Estimates, from a fitted model

Each compound, then its ML-estimated Young's modulus [GPa]
Ti0.7W0.3C, 519
BFe3N, 292
Pd7S6, 107
Er2Ho2Y2Si6O21, 171
Y0.2455Nb0.0335Fe1.989Mo0.732, 212
C3CeWZr, 285
C6N4S6Sr, 16.6
RuTa0.5Nb0.5O4 (space group I41md, tetragonal), 239
C4Cr3NTi2, 396
Ti3Si0.6Sn0.4C2, 305
NiP2O6, 126
Ta0.6Ti0.4Se2, 61
Nb0.4Fe0.6, 238
Ti0.75W0.25C, 509
Yb3GaNi0.1Mn0.9Se7 (space group P63, hexagonal), 64
ordered ZrSn0.5Ge0.5, 155
Fe0.98Ni0.02, 200
Pd2Sb2YZn, 87
C2Mo3, 412
Ir13Zn126, 123
Er4Si3, 129
Sc1.13Y0.87Si2O7 (space group C2/m, monoclinic), 193
Ga2N2Y, 213
Cr0.5Pt0.5Te2, 69